Estimates, from a fitted model

For each compound: ML-estimated band gap [eV]; ML-estimated Debye temperature θ_D [K]; ML-estimated thermal conductivity [W/(m K)]; ML-estimated formation enthalpy [eV/atom]
Sr2.4Ba0.6CuPtO6 = 1.8 343 1.6 -2.13
DyK3O12S3 = 7.2 322 1.3 -2.25
MoCoSe3 = 0.67 228 3.6 -0.55
Cd3.98Hg0.02MnTe5 = 1.7 155 1.7 -0.50
RbCd3.6Zn0.4Ga5S12 = 3.1 248 1.6 -0.94
K0.5Na0.5As = 1.0 216 1.0 -0.45
GeSe0.8Te0.2 = 0.75 216 0.9 -0.26
Sr3Sb0.25Sn0.75C = 0.63 240 1.1 -0.49